| Crystal | Space group | Functional | Remark | Volume dependence of the magnetic moment, ∂ln m/∂ln V |
|---|---|---|---|---|
| Pt3V2Ta | P4/mmm, #123 | ML-r2SCAN | - | 3.11 |
| Mn2AuTe4 | Fd-3m, #227 | ML-r2SCAN | - | 0.66 |
| CoEuGe3 | I4mm, #107 | ML-r2SCAN | - | 0.13 |
| NiCo2Ga4 | P6mm | ML-r2SCAN | - | 5.47 |
| CaScZnNiBPt4 | P3m1 | ML-r2SCAN | - | 3.04 |
| Co5Ce2C3 | P4/mbm, #127 | ML-r2SCAN | - | 2.32 |
| AlMo4V5 | C2/m, #12 | ML-r2SCAN | - | 9.56 |
| Sc2GeVO6 | R3 | ML-r²SCAN+U | - | 0.15 |
| WV2TiSr4O12 | C2/m, #12 | ML-r²SCAN+U | - | 0.41 |
| SnMn2ZnO6 | I-4, #82 | ML-r²SCAN+U | - | 0.26 |
| MgMnO4 | I4_1md, #109 | ML-r²SCAN+U | - | 1.03 |
| EuFeSiSe4 | Ama2 | ML-r²SCAN+rVV10 | - | 0.05 |
| MnWZr | Imma, #74 | ML-r2SCAN | - | 2.17 |
| RuNiNd | Imma, #74 | ML-r2SCAN | 4f moments left out | 8.17 |
| Sn4PtCo8C2 | I-42m, #121 | ML-r2SCAN | - | 1.96 |
| RhMnSi2 | Imm2, #44 | ML-r2SCAN | - | 4.50 |